Machine-learning estimates, not calculations

compound  theory  remark  work of separation [J/m²]
CuPd(110) on AlPO4(10−12) (berlinite structure)  ML-predicted r2SCAN+rVV10  this method failed a lab check: a work of adhesion's change between two substrates  0.56
B2 YbIn(110)/cubic RbI(100)  ML-predicted r2SCAN+rVV10  this method failed a lab check: work of separation  0.42
orthorhombic Nb<sub>3</sub>B<sub>4</sub>(001)/tetragonal MoSi<sub>2</sub>(001)  ML-predicted r2SCAN+rVV10  -  4.81
rhombohedral RbHoSe<sub>2</sub>(11-20)/InSe(0001) (P6<sub>3</sub>/mmc)  ML-predicted r2SCAN+rVV10  -  0.27
R-3m CuRhO2(10-14) on Cmc21 Ag2GeS3(100)  ML-predicted r2SCAN+rVV10  -  0.89
pyrite-type PdSb<sub>2</sub>(110)/tetragonal CuGaS<sub>2</sub>(110)  ML-predicted r2SCAN+rVV10  this method failed a lab check: work of separation  1.01
orthorhombic perovskite-type CaTiO<sub>3</sub>(001) with an Ag(111) overlayer  ML-predicted r2SCAN+rVV10  this method failed a lab check: a work of adhesion's change between two substrates  0.69
tetragonal TiAlN<sub>2</sub>(001) [rock salt (100)]/Nowotny–Juza LiZnN(110)  ML-predicted r2SCAN+rVV10  this method failed a lab check: work of separation  1.93
Pm-3m LuMg(100) on P63/mmc Ti2AlC(0001)  ML-predicted r2SCAN+rVV10  -  2.89
Cu3Au-type VIr<sub>3</sub>(100)/tetragonal CuMnAs(100)  ML-predicted r2SCAN+rVV10  -  4.17
tetragonal MnIr(110)/cubic ZrO<sub>2</sub>(111)  ML-predicted r2SCAN+rVV10  this method failed a lab check: work of separation  1.53
Pm-3m MgAg(100) on Pa-3 FeS2(100)  ML-predicted r2SCAN+rVV10  this method failed a lab check: work of separation  1.5
monoclinic Cu<sub>2</sub>GeSe<sub>3</sub>(010)/cubic NaCl(110)  ML-predicted r2SCAN+rVV10  -  0.5
tetragonal TiAl<sub>3</sub>(001)/hexagonal Nb<sub>5</sub>N<sub>6</sub>(10-10)  ML-predicted r2SCAN+rVV10  -  4.06
trigonal Ti<sub>2</sub>O(10-10)/tetragonal SrS<sub>2</sub>(100)  ML-predicted r2SCAN+rVV10  this method failed a lab check: work of separation  3.77
cubic YPd<sub>3</sub>(111)/hexagonal WC(10-11)  ML-predicted r2SCAN+rVV10  -  3.35